Estimates for ideal, clean interfaces

Compound & Theory & Remark & W$_{sep}$ [J m⁻²] \\
\hline
tetragonal Zr$_{9}$S$_{2}$(001)/tetragonal Nb$_{4}$N$_{5}$(001) interface & ML-predicted r²SCAN+rVV10 & - & 3.52 \\
cubic niobium nitride (100)/cubic palladium(100) interface & ML-predicted r²SCAN+rVV10 & - & 3.11 \\
trigonal IrGe$_{4}$(0001)/hexagonal CoSn(0001) interface & ML-predicted r²SCAN+rVV10 & - & 3.21 \\
hexagonal Ti$_{3}$Se$_{4}$(10$\bar{1}$0)/tetragonal tantalum tetratelluride (100) interface & ML-predicted r²SCAN+rVV10 & - & 0.94 \\
rhombohedral PtCoO$_{2}$(01$\bar{1}$2)/orthorhombic Pd$_{7}$Se$_{4}$(010) interface & ML-predicted r²SCAN+rVV10 & - & 1.56 \\
P4/nmm HfSiS(001) on P63mc ZnO(10-10) & ML-predicted r²SCAN+rVV10 & this method failed a lab check: work of separation & 0.6 \\
trigonal Li$_{2}$CeP$_{2}$(10$\bar{1}$1)/cubic rubidium fluoride (100) interface & ML-predicted r²SCAN+rVV10 & - & 0.51 \\
orthorhombic dinickel germanide (100)/orthorhombic bismuth oxysulfide (021) interface & ML-predicted r²SCAN+rVV10 & this method failed a lab check: work of separation & 1.21 \\
Pm-3m NbRh3(100) on Fm-3m HfB12(111) & ML-predicted r²SCAN+rVV10 & - & 5.68 \\
trigonal lanthanum oxysulfide (0001)/rhombohedral strontium nitride bromide (0001) interface & ML-predicted r²SCAN+rVV10 & - & 0.26 \\
cubic nickel(100)/hexagonal rhenium(0001) interface & ML-predicted r²SCAN+rVV10 & - & 5.55 \\
orthorhombic Nb$_{5}$B$_{6}$(010)/orthorhombic Pt$_{3}$Ge$_{2}$(100) interface & ML-predicted r²SCAN+rVV10 & - & 4.39 \\